Estimated by a model fitted to DFT

Calculations on the phosphorus-platinum pair (P_Si–Pt_Si) in 4H-carborundum (space group P63mc, No. 186) with estimated HSE06 (remark: shallow levels aren't counted) yield an acceptor ionization energy (−1/0) of 2.13 eV.